Estimates for ideal, clean interfaces

Fm-3m Pt(111) on R-3c InF3(01-12) by ML-estimated r2SCAN+rVV10 (remark: this method failed a lab check: work of separation) → ideal work of separation 0.74 J m⁻²
C2/m TaSb2(10-1) on R-3 CaMgC2O6(10-11) by ML-estimated r2SCAN+rVV10 (remark: this method failed a lab check: work of separation) → ideal work of separation 0.29 J m⁻²
film of Ti (10-10) [P63/mmc] on TiRu (110) [Pm-3m] by ML-estimated r2SCAN+rVV10 → ideal work of separation 4.56 J m⁻²
film of BaNiO3 (11-20) [P63/mmc] on BaSe (100) [Fm-3m] by ML-estimated r2SCAN+rVV10 → ideal work of separation 0.79 J m⁻²
film of Ta2N (0001) [P-31m] on W5Si3 (101) [I4/mcm] by ML-estimated r2SCAN+rVV10 → ideal work of separation 5.4 J m⁻²
F-43m ZnS(110) on Fm-3m Rb2O(110) by ML-estimated r2SCAN+rVV10 → ideal work of separation 0.95 J m⁻²
film of ScAl3 (100) [Pm-3m] on Ba3SnO (100) [Pm-3m] by ML-estimated r2SCAN+rVV10 → ideal work of separation 1.4 J m⁻²
film of YGe (010) [Cmcm] on Cd (10-10) [P63/mmc] by ML-estimated r2SCAN+rVV10 → ideal work of separation 1.57 J m⁻²
film of NiB (010) [Cmcm] on ZrSi2 (021) [Cmcm] by ML-estimated r2SCAN+rVV10 → ideal work of separation 2.88 J m⁻²
I4/m Ti5Te4(100) on Pca21 ZrO2(110) by ML-estimated r2SCAN+rVV10 (remark: this method failed a lab check: work of separation) → ideal work of separation 0.82 J m⁻²
film of LaMg3 (110) [Fm-3m] on Ti2GaC (0001) [P63/mmc] by ML-estimated r2SCAN+rVV10 → ideal work of separation 2.73 J m⁻²
film of Co2AlSi2 (01-11) [P-3m1] on LiF (100) [Fm-3m] by ML-estimated r2SCAN+rVV10 (remark: this method failed a lab check: work of separation) → ideal work of separation 0.57 J m⁻²
Sr (001)/GeO2 (100) (rutile structure) interface by ML-estimated r2SCAN+rVV10 (remark: this method failed a lab check: a work of adhesion's change between two substrates) → ideal work of separation 2.41 J m⁻²
P-31c Ti3O(0001) on I4/mmm In(001) by ML-estimated r2SCAN+rVV10 → ideal work of separation 2.74 J m⁻²
film of ScAl3 (110) [Pm-3m] on Mo3Te4 (01-12) [R-3] by ML-estimated r2SCAN+rVV10 → ideal work of separation 1.28 J m⁻²
film of MnPt (101) [P4/mmm] on Ba3P2O8 (0001) [R-3m] by ML-estimated r2SCAN+rVV10 (remark: this method failed a lab check: work of separation) → ideal work of separation 0.49 J m⁻²
film of MoP2 (111) [Cmc21] on YSi2 (001) [I41/amd] by ML-estimated r2SCAN+rVV10 → ideal work of separation 1.93 J m⁻²
film of Ni3S2 (01-12) [R32] on Cu3VSe4 (110) [P-43m] by ML-estimated r2SCAN+rVV10 (remark: this method failed a lab check: work of separation) → ideal work of separation 1.4 J m⁻²
film of YB6 (111) [Pm-3m] on La2GeI2 (0001) [R-3m] by ML-estimated r2SCAN+rVV10 (remark: this method failed a lab check: work of separation) → ideal work of separation 0.34 J m⁻²
film of MoB2 (10-14) [R-3m] on Ba3P4 (010) [Fdd2] by ML-estimated r2SCAN+rVV10 (remark: this method failed a lab check: work of separation) → ideal work of separation 1.69 J m⁻²
film of LuNbO4 (110) [C2/c] on LiCl (100) [Fm-3m] by ML-estimated r2SCAN+rVV10 → ideal work of separation 0.65 J m⁻²
film of Mg (0001) [P63/mmc] on Ho (10-10) [P63/mmc] by ML-estimated r2SCAN+rVV10 → ideal work of separation 1.85 J m⁻²
Re (0001)/Ta2O5 (110) (B-type pentoxide type) interface by ML-estimated r2SCAN+rVV10 (remark: this method failed a lab check: a work of adhesion's change between two substrates) → ideal work of separation 1.64 J m⁻²
film of Cr5B3 (112) [I4/mcm] on Bi2Te2Se (0001) [R-3m] by ML-estimated r2SCAN+rVV10 (remark: this method failed a lab check: work of separation) → ideal work of separation 2.47 J m⁻²